compound  symmetry  method  E$_{form}$ [eV per atom]
ScYLi$_{14}$  P4/mmm  ML-r²SCAN  0.04
V$_{3}$Fe$_{2}$Ru$_{6}$Zn  P$\bar{3}$m1  ML-r²SCAN  -0.25